ML-r2SCAN+rVV10 predicts that Zr23As33Se44 glass (remark: a learned potential made the glass) has a mass per unit volume of 4.96 g/cm^3.
ML-r2SCAN+rVV10 predicts that amorphous Si45Zn42Al13 oxide (remark: a learned potential made the glass) has a mass per unit volume of 3.47 g/cm^3.
ML-r2SCAN+rVV10 predicts that amorphous Zn68Sn29Ir3 oxide (remark: a learned potential made the glass) has a mass per unit volume of 6.13 g/cm^3.
ML-r2SCAN+rVV10 predicts that 37Al2O3·49.3HfO2·13.7ZrO2 glass (remark: a learned potential made the glass) has a mass per unit volume of 6.14 g/cm^3.